All results below come from a machine-learned surrogate that estimates what the named method would give; none is a calculation or measurement. Some random noise has been added.

Estimated r2SCAN | zirconium monogermanide on silicon(111) with Pt at an interstitial site at the interface (remark: an idealized interface) | dopant segregation energy (best interface site relative to the semiconductor interior, negative if the interface is preferred) | -1.9 eV
For nickel monoaluminide (110) on beryllium aluminate (100) (olivine type) with a sheet density of 1.1e15 S atoms per cm² trapped beneath the film (remark: not checked against measurements), estimated r2SCAN gives the relaxed work of separation (impurity left on the energetically preferred surface) as 0.2 J/m^2.
In estimated HSE06, the binding energy (positive if they attract) (between neutral defects) associated with the B$_{\mathrm{i}}$-H$_{\mathrm{i}}$ complex in 2H-tungsten disulfide (P6$_{3}$/mmc, no. 194) is about 1.9 eV.
The estimated r2SCAN number for the interfacial segregation energy of gallium on SiGe(100) with the H interstitial at the interface (remark: an idealized interface) is -0.8 eV.
For the binding energy (positive if they attract) (between neutral defects) of In replacing Ge paired with the Ru interstitial in zinc-blende Si0.5Ge0.5 (atomically ordered alloy), estimated HSE06 yields about 1.52 eV.
Method: estimated r2SCAN; property: segregation energy (negative when the best interface site is more stable than a site inside the semiconductor); structure: P substituting for Si at the silicon(100) face beneath a layer of yttrium monoselenide (remark: an idealized interface); value: about -0.91 eV.
Density functional theory with estimated r2SCAN+rVV10 puts the film-substrate work of separation (including relaxation, with the impurity remaining on the surface where it is more stable) for the gold(111)/dinickel silicide (210) (Co2Si type) boundary decorated with 9.7 atoms/nm² of Zr (remark: this method has passed no lab check, and failed one on pairs that react) at 4.2 J/m^2.
As for Cu3Au(111) on Co-terminated cobalt monosilicide (111) (FeSi type) with N at a dose of 1.3e15 cm^-2 where the two meet (remark: not checked against measurements), the relaxed work of separation with estimated r2SCAN comes out at 1.3 J/m^2.
In the estimated HSE06 description of the complex formed by lanthanum at a substitutional site and strontium at a substitutional site (La_Si–Sr_Si) in diamond cubic Si (Fd-3m), the binding energy E_b (neutral pair from neutral constituents, > 0 is attractive) is about 1.8 eV.
